PuBa2LiO6 (Fm-3m) by ML-r2SCAN+U -> spacing of the two lowest conduction bands in the spin channel of the CBM 0.02 eV
V2PdSrO8 (P-3m1) by ML-r²SCAN -> spacing of the two lowest conduction bands in the spin channel of the CBM 0.03 eV
NbCrHg4O6 (C2) by ML-r2SCAN+U -> spacing of the two lowest conduction bands in the spin channel of the CBM 0.38 eV
InCr(SbO3)2 (R-3) by ML-r2SCAN+U -> spacing of the two lowest conduction bands in the spin channel of the CBM 0.35 eV
CrBaF4 (I4/mcm) by ML-r2SCAN+U -> spacing of the two lowest conduction bands in the spin channel of the CBM 0.35 eV
NpRbBr6 (R-3m) by ML-r2SCAN+rVV10 -> spacing of the two lowest conduction bands in the spin channel of the CBM 0.03 eV
LiMnInS3 (Cm) by ML-r2SCAN+rVV10 -> spacing of the two lowest conduction bands in the spin channel of the CBM 0.54 eV
Mo7Ca2O11 (C2/m) by ML-r2SCAN+U -> spacing of the two lowest conduction bands in the spin channel of the CBM 0.04 eV
CrGeSnO6 (P-31c) by ML-r²SCAN -> spacing of the two lowest conduction bands in the spin channel of the CBM 0.02 eV
Np2VBa3O9 (P-3m1) by ML-r²SCAN -> spacing of the two lowest conduction bands in the spin channel of the CBM 0.03 eV
Pu3PbCa4O12 (Im-3m) by ML-r²SCAN -> spacing of the two lowest conduction bands in the spin channel of the CBM 0.05 eV
SrCuAs2O7 (P21/c) by ML-r²SCAN -> spacing of the two lowest conduction bands in the spin channel of the CBM 0.00 eV
Be2VO9P2 (Cc) by ML-r2SCAN+U -> spacing of the two lowest conduction bands in the spin channel of the CBM 0.01 eV
SrNi(SeO4)2 (R-3) by ML-r2SCAN+U -> spacing of the two lowest conduction bands in the spin channel of the CBM 0.62 eV
Ce5La5Na4Rb6S20 (P-3m1) by ML-r2SCAN+rVV10 -> spacing of the two lowest conduction bands in the spin channel of the CBM 0.01 eV
Os2NaRb3O8 (P-3m1) by ML-r²SCAN -> spacing of the two lowest conduction bands in the spin channel of the CBM 0.02 eV